Estimated by a model fitted to DFT

At the ML-predicted hybrid DFT (HSE06) level, Ni_i-C_Ga in α-GaN shows a binding energy of the complex (positive if bound) for (C_Ga-Ni_i)^{+1} formed from C_Ga^{+1} + Ni_i^{0} of 1.4 eV.
According to ML-estimated hybrid DFT (HSE06), Hf_Zr-Ba_Zr in monoclinic ZrO2 (remark: shallow levels aren't counted) has an E(0/-2) - E_VBM of 1.59 eV.
According to ML-predicted hybrid DFT (HSE06), B on Hf's site next to interstitial Fe in monoclinic HfO2 [P21/c] has a binding energy of the complex (positive if bound) for (B_Hf-Fe_i)^{+3} formed from B_Hf^{0} + Fe_i^{+3} of 2.6 eV.
At the ML-predicted hybrid DFT (HSE06) level, V_Hf-Fe_Hf in Hf1 O4 Zr1 [Pc, #7] (modeled as an ordered alloy) shows a binding energy of the complex (positive if bound) for Fermi level at the host's own trapped hole's level of 0.46 eV.
At the surrogate hybrid DFT (HSE06) level, Cl_N-Cl_N in wurtzite AlN shows a binding energy of the complex (positive if bound) for (Cl_N-Cl_N)^{0} formed from Cl_N^{0} + Cl_N^{0} of 0.49 eV.
According to ML-hybrid DFT (HSE06), Co_i-Na_Zn in wurtzite ZnO has a binding energy of the complex (positive if bound) for (Na_Zn-Co_i)^{0} formed from Na_Zn^{-1} + Co_i^{+1} of 0.77 eV.
According to ML-hybrid DFT (HSE06), F_i-S_Si in Si-I has a binding energy of the complex (positive if bound) for Fermi level at the valence band maximum of 0.42 eV.
At the ML-estimated hybrid DFT (HSE06) level, Sr_In-Ag_Ga in Ga1 In1 O4 Zn1 [P2/m, #10] (modeled as an ordered alloy) shows a binding energy of the complex (positive if bound) for Fermi level in the middle of the gap of -0.18 eV.
At the estimated hybrid DFT (HSE06) level, interstitial H next to interstitial Li in alpha-Al2O3 [R-3c] shows a binding energy of the complex (positive if bound) for (H_i-Li_i)^{+2} formed from H_i^{+1} + Li_i^{+1} of -0.13 eV.
According to ML-predicted DFT (r2SCAN), Cl migration by the vacancy mechanism in Nb [Im-3m] (bcc, on Nb's site, paired with a vacancy of Nb) has a migration barrier of 1.11 eV.
At the ML-predicted hybrid DFT (HSE06) level, Sn_C-In_Si in 4H-SiC [P63mc, #186] (remark: shallow levels aren't counted) shows an E_CBM - E(+2/+1) of 3.03 eV.
At the ML-predicted hybrid DFT (HSE06) level, Be_i-O_N in β-Si3N4 shows a binding energy of the complex (positive if bound) for (O_N-Be_i)^{-3} formed from O_N^{-3} + Be_i^{0} of 1.79 eV.
At the surrogate hybrid DFT (HSE06) level, Zn_Ge-Zn_Ge in diamond-cubic Ge shows a binding energy of the complex (positive if bound) for (Zn_Ge-Zn_Ge)^{-1} formed from Zn_Ge^{-2} + Zn_Ge^{-2} + 3 h⁺ of -0.11 eV.
At the ML-hybrid DFT (HSE06) level, Fe_i-As_Sn in tetragonal rutile SnO2 shows a binding energy of the complex (positive if bound) for Fermi level in the middle of the gap of -0.28 eV.
At the ML-predicted hybrid DFT (HSE06) level, Al on Zn's site next to B on Zn's site in zinc-blende ZnSe [F-43m] shows a binding energy of the complex (positive if bound) for Fermi level at the valence band maximum of -0.23 eV.
At the estimated hybrid DFT (HSE06) level, Na_Mg-As_Mg in Mg1 O1 [Fm-3m, #225] (remark: shallow levels aren't counted) shows an E(+1/0) - E_VBM of 2.88 eV.
According to ML-estimated hybrid DFT (HSE06), Ga on C's site next to interstitial C in C [Fd-3m] has a binding energy of the complex (positive if bound) for (Ga_C-C_i)^{-2} formed from Ga_C^{-1} + C_i^{-1} of 1.45 eV.
According to estimated hybrid DFT (HSE06), Ta hopping between interstitial positions in zincblende GaAs (3+ charge state) has a migration barrier of 1.79 eV.
According to ML-estimated hybrid DFT (HSE06), N on Se's site next to P on Se's site in 2H-WSe2 [P63/mmc] (remark: shallow levels aren't counted) has an E(0/-1) - E_VBM of 0.47 eV.
At the estimated hybrid DFT (HSE06) level, Hf_Si-Be_Si in α-quartz SiO2 (remark: shallow levels aren't counted) shows an E(+1/0) - E_VBM of 0.06 eV.
At the estimated hybrid DFT (HSE06) level, Ga_i-Ga_i in β-Ga2O3 [C2/m, #12] shows a binding energy of the complex (positive if bound) for (Ga_i-Ga_i)^{+4} formed from Ga_i^{+1} + Ga_i^{+3} of -0.61 eV.
According to surrogate DFT (r2SCAN), vacancy-assisted diffusion of substitutional vanadium on Co sites in hcp Co has a migration barrier of 0.8 eV.
At the ML-predicted DFT (r2SCAN) level, vacancy-assisted diffusion of substitutional Nb on B sites in zincblende BAs (2- charge state) shows a migration barrier of 3.58 eV.
At the ML-predicted hybrid DFT (HSE06) level, Li_i-Cr_i in bixbyite Sc2O3 (remark: shallow levels aren't counted) shows an E(+4/+3) - E_VBM of 1.58 eV.
At the ML-predicted hybrid DFT (HSE06) level, V_O-C_O in anatase (TiO2) shows a binding energy of the complex (positive if bound) for (C_O-V_O)^{+8} formed from C_O^{+6} + V_O^{+2} of -0.73 eV.